Values estimated by a neural network for known or invented materials (not simulated directly)

[ML-r2SCAN] monoclinic Zr2Sc4SiSe5 [C2/m], (10-1) surface plane: work function φ = 3.31 eV
[ML-r2SCAN+rVV10] rhombohedral scandium thorium nitride Sc2ThN2 [R-3m], (01-18) surface plane: work function φ = 2.59 eV